The numbers that follow are not calculations or measurements: all are machine-learned estimates of what the specified method would give. Some random noise has been added.

The segregation energy per dopant atom obtained with surrogate r2SCAN for the TaCr2 (relaxed from COD 1527318)/Si (111) heterointerface hosting copper at an interstitial site (remark: an idealized interface) is -1.89 eV.
Surrogate r2SCAN predicts the solute segregation energy (energy with the dopant at its preferred interface site less that with it in the semiconductor) for substitutional tin on the Si site placed at the IrSi-on-Si (110) interface (remark: an idealized interface) to be about -0.46 eV.
Q: What is the surrogate r2SCAN best-site segregation energy (interface minus semiconductor interior) for one vanadium atom in an interstitial position at the SiGe (110) face beneath a layer of Na (bcc) (remark: an idealized interface)? A: -1.5 eV.
The short answer is that the surrogate r2SCAN segregation energy (final minus initial energy as the dopant leaves the semiconductor interior for the best interface site) for Cr on Si (111) with the Fe_i defect at the interface (remark: an idealized interface) is -3.32 eV.
